Output of a DFT surrogate (not calculations)

1. hexagonal PtSn(10-10) on hexagonal AlN(10-10): ML-r2SCAN+rVV10 with HSE06 band edges (remark: this method failed a lab check) barrier height ΦBn 3.07 eV